## AgCdBS3 in Cc, (100) surface
ML-r²SCAN+rVV10 results
γ_surf: 0.45 J/m^2

## non-crystalline 57.1TeO2·37GeO2·5.8La2O3
ML-r²SCAN with HSE06's shift results
remark: a learned potential made the glass; this method failed a lab check
predicted optical gap E_opt from Tauc extrapolation: 3.89 eV